Values estimated by a neural network for possibly hypothetical materials (not calculations)

Task: estimate the ML-DFT-PBEsol result for trigonal Ta₁₀Ge₆B [P3̄1m, No. 162].
Answer: E_form -0.50 eV per atom

Task: estimate the ML-r2SCAN with HSE06's shift result for a-BaO-ZrO₂-SiO₂ (28 mol% ZrO₂ and 9 mol% SiO₂, balance BaO) (remark: a learned potential made the glass; this method failed a lab check).
Answer: estimated E_g (Tauc) 4.79 eV

Q: What does ML-r2SCAN with HSE06 band edges give for PdGa5 on AlN(000-1) (remark: this method failed a lab check)?
A: The n-SBH is 2.78 eV.

Task: estimate the ML-DFT-HSE06 result for N on Se's site in Cu2CdGeTe2Se2 [C2] (remark: further charges may be stable).
Answer: E(0/-) - E_VBM 0.04 eV

Q: What does ML-r2SCAN+rVV10 give for C12H18N2P4 [P21/c]?
A: The effective hole mass is 5.1 m_0.

Task: estimate the ML-DFT-r2SCAN result for orthorhombic Ba₂YMg₂AlO₇ [Ima2, No. 46].
Answer: m_e* 0.60 m_0

Q: What does ML-DFT-HSE06 give for orthorhombic In₇BiO₁₂ [Cmcm, No. 63]?
A: The clamped-ion dielectric permittivity ε(∞) is 4.53.

Task: estimate the ML-DFT-r2SCAN result for K4Rb2Mg6O9 [P-4m2].
Answer: optical dielectric constant calculated with r2SCAN 2.87

Task: estimate the ML-DFT-r2SCAN result for tetragonal La₆TiGa [I4/mmm, No. 139].
Answer: Drude plasma energy ħΩ_p 2.54 eV

Task: estimate the ML-DFT-r2SCAN result for the (0 1 0) surface of orthorhombic DyPt₃Ga₂ [Imma, No. 74].
Answer: surface energy 1.35 J/m^2

Q: What does ML-DFT-r2SCAN give for a Ca₃Ru/a-Al₂O₃ gate stack, interfacial oxygen 4.5 nm⁻² (remark: a learned potential made the glass)?
A: The W_sep (unrelaxed) is 2.51 J/m^2.

Task: estimate the ML-DFT-r2SCAN result for monoclinic Ba₂CdHg₂Te₃Se₆ [Cc, No. 9].
Answer: m_e* 0.48 m_0

Q: What does ML-r2SCAN+rVV10 give for triclinic C₂₄H₄₀FeN₂O₄ [P1̄, No. 2]?
A: The effective hole mass is 40 m_0.

Q: What does ML-DFT-r2SCAN give for amorphous SiO₂/HfO₂ with a mixed-oxide dipole layer (50% Ba, 50% Lu, 10.9×10¹⁴ cations/cm²) (remark: a learned potential made the glass; this method failed a lab check; the HfO2 is largely crystalline)?
A: The ΔV_T is -0.869 V.

Q: What does ML-r2SCAN with hybrid band edges give for amorphous Er0.7Ti0.3O1N0.43 on GaN (remark: a learned potential made the glass; this method failed a lab check; 4f levels left out)?
A: The conduction band discontinuity (barrier for electrons) is 0.89 eV.

Q: What does ML-RPBE give for the (0 1 0) surface of orthorhombic Sr₂CaAu₃ [Cmmm, No. 65]?
A: The RPBE adsorption energy of OH is -1.24 eV.